A fitted model's guesses for real and hypothetical materials:

Ga0.375Al0.625P–Ge0.40625Si0.59375 heterointerface, (001) orientation, at the in-plane lattice constant of Si
functional: ML-HSE06 + SOC
remark: this method failed a lab check
VBO (Al0.625Ga0.375P relative to Si0.59375Ge0.40625): -0.92 eV

InP0.8125As0.1875–AlSb0.5625As0.4375 heterointerface, (001) orientation, at the in-plane lattice constant of InP
functional: ML-HSE06 + SOC
remark: this method failed a lab check
VBO (InAs0.1875P0.8125 relative to AlAs0.4375Sb0.5625): -0.39 eV

In0.125Al0.875As0.6875P0.3125–GaP0.1875As0.8125 heterointerface, (110) orientation, at the in-plane lattice constant of GaAs
functional: ML-HSE06 + SOC
remark: this method failed a lab check
VBO (In0.125Al0.875As0.6875P0.3125 relative to GaAs0.8125P0.1875): -0.53 eV

In0.125Al0.6875Ga0.1875As–InP heterointerface, (001) orientation, at the in-plane lattice constant of GaAs
functional: ML-HSE06 + SOC
remark: this method failed a lab check
VBO (In0.125Al0.6875Ga0.1875As relative to InP): -0.01 eV

Ga0.4375In0.5625As–AlSb heterointerface, (001) orientation, at the in-plane lattice constant of GaSb
functional: ML-HSE06 + SOC
remark: this method failed a lab check
VBO (In0.5625Ga0.4375As relative to AlSb): -0.03 eV

GaSb0.5As0.5–InAs heterointerface, (001) orientation, at the in-plane lattice constant of InAs
functional: ML-HSE06 + SOC
remark: this method failed a lab check
VBO (GaAs0.5Sb0.5 relative to InAs): 0.45 eV

In0.4375Ga0.5625P/Al0.5Ga0.5As on GaAs0.9375P0.0625(001)
functional: ML-HSE06 + SOC
remark: this method failed a lab check
VBO (In0.4375Ga0.5625P relative to Al0.5Ga0.5As): -0.21 eV

Al0.25Ga0.75As0.8125P0.1875–Zn0.125Mg0.875S0.375Se0.625 heterointerface, (001) orientation, at the in-plane lattice constant of InP
functional: ML-HSE06 + SOC
remark: this method failed a lab check
VBO (Al0.25Ga0.75As0.8125P0.1875 relative to Zn0.125Mg0.875S0.375Se0.625): 1.82 eV